Surrogate-model predictions

ZrO2 (space group P42/nmc), Al migration by the interstitial mechanism, tetragonal, charge +3 by ML-estimated r2SCAN => migration barrier 2.23 eV
LiTaO3 (space group R3c), In migration by the interstitial mechanism, rhombohedral, charge +3 by ML-estimated HSE06 => migration barrier 2.11 eV
ZrN (zirconium nitride) (space group Fm-3m), nitrogen-vacancy-assisted migration of nitrogen-site arsenic, rock-salt by estimated r2SCAN => migration barrier 3.71 eV
Ga2O3 (space group C2/m), Ba migration by the vacancy mechanism, β-phase, on Ga's site, paired with a vacancy of Ga, charge -4 by ML-predicted r2SCAN => migration barrier 2.43 eV
InP (indium phosphide) (space group F-43m), interstitial zirconium (Zrᵢ) diffusion, zinc-blende, net charge 0 by ML-predicted r2SCAN => migration barrier 1.33 eV
HfO₂ (hafnium oxide) (space group P2₁/c), interstitial magnesium (Mgᵢ) diffusion, monoclinic, net charge 0 by surrogate HSE06 => migration barrier 2.22 eV
Si (silicon) (space group Fd-3m), silicon-vacancy-assisted migration of silicon-site iron, diamond-cubic, doubly negative by ML-r2SCAN => migration barrier 1.53 eV
BeO (beryllium oxide) (space group P6₃mc), beryllium-vacancy-assisted migration of beryllium-site barium, wurtzite, doubly negative by estimated HSE06 => migration barrier 2.46 eV
CdTe (cadmium telluride) (space group F-43m), interstitial germanium (Geᵢ) diffusion, zinc-blende, singly positive by ML-r2SCAN => migration barrier 0.53 eV
ZrSiO₄ (zirconium silicate) (space group I4₁/amd), interstitial arsenic (Asᵢ) diffusion, zircon-type, net charge +5 by ML-predicted r2SCAN => migration barrier 1.33 eV
TiO2 (space group I41/amd), I migration by the interstitial mechanism, anatase, charge -1 by ML-predicted r2SCAN => migration barrier 0.95 eV
AlN (aluminum nitride) (space group P6₃mc), aluminum-vacancy-assisted migration of aluminum-site rhenium, wurtzite, triply negative by ML-r2SCAN => migration barrier 2.78 eV
Al₂O₃ (alumina) (space group R-3c), interstitial nitrogen (Nᵢ) diffusion, corundum, singly negative by ML-predicted r2SCAN => migration barrier 1.86 eV
BAs (space group F-43m), Mn migration by the interstitial mechanism, zinc-blende, charge 0 by ML-predicted r2SCAN => migration barrier 1.8 eV
Cu (copper) (space group Fm-3m), copper-vacancy-assisted migration of copper-site fluorine, fcc by ML-r2SCAN => migration barrier 0.78 eV
CoSi2 (space group Fm-3m), Y migration by the vacancy mechanism, fluorite-type, on Si's site, paired with a vacancy of Si by ML-r2SCAN => migration barrier 2.29 eV
GeO₂ (germanium dioxide) (space group P3₁21), interstitial bromine (Brᵢ) diffusion, α-quartz, triply positive by ML-r2SCAN => migration barrier 0.97 eV
AlAs (space group F-43m), N migration by the interstitial mechanism, zinc-blende, charge +1 by estimated r2SCAN => migration barrier 1.63 eV
ZnO (space group P63mc), F migration by the interstitial mechanism, wurtzite, charge +1 by ML-r2SCAN => migration barrier 1.36 eV
WS₂ (tungsten disulfide) (space group P6₃/mmc), interstitial germanium (Geᵢ) diffusion, bulk 2H, doubly positive by surrogate r2SCAN => migration barrier 1.27 eV
CaF₂ (calcium fluoride) (space group Fm-3m), calcium-vacancy-assisted migration of calcium-site copper, fluorite-type, singly negative by surrogate r2SCAN => migration barrier 1.94 eV
ZnTe (zinc telluride) (space group F-43m), interstitial gallium (Gaᵢ) diffusion, zinc-blende, singly positive by surrogate r2SCAN => migration barrier 0.98 eV
ZnSe (zinc selenide) (space group F-43m), selenium-vacancy-assisted migration of selenium-site carbon, zinc-blende, net charge 0 by ML-predicted HSE06 => migration barrier 2.05 eV
La₂O₃ (lanthanum oxide) (space group P-3m1), interstitial palladium (Pdᵢ) diffusion, hexagonal, net charge 0 by estimated r2SCAN => migration barrier 0.68 eV
Ge (germanium) (space group Fd-3m), interstitial fluorine (Fᵢ) diffusion, diamond-cubic, singly positive by ML-r2SCAN => migration barrier 1.27 eV
YOF (yttrium oxyfluoride) (space group R-3m), interstitial ruthenium (Ruᵢ) diffusion, rhombohedral, net charge 0 by estimated r2SCAN => migration barrier 1.62 eV
GaN (gallium nitride) (space group P6₃mc), interstitial nickel (Niᵢ) diffusion, wurtzite, singly positive by ML-HSE06 => migration barrier 0.84 eV
Sc2O3 (space group Ia-3), Nb migration by the interstitial mechanism, bixbyite, charge +2 by ML-predicted r2SCAN => migration barrier 2.33 eV
In₂O₃ (indium oxide) (space group Ia-3), indium-vacancy-assisted migration of indium-site lithium, bixbyite, net charge -5 by ML-predicted HSE06 => migration barrier 1.61 eV
LaAlO₃ (lanthanum aluminate) (space group R-3c), interstitial cobalt (Coᵢ) diffusion, rhombohedral, triply positive by ML-estimated HSE06 => migration barrier 2.59 eV
SrTiO₃ (strontium titanate) (space group I4/mcm), interstitial aluminum (Alᵢ) diffusion, tetragonal, triply positive by ML-estimated r2SCAN => migration barrier 0.89 eV
NiSi (nickel monosilicide) (space group Pnma), silicon-vacancy-assisted migration of silicon-site cobalt, orthorhombic by ML-estimated r2SCAN => migration barrier 1.74 eV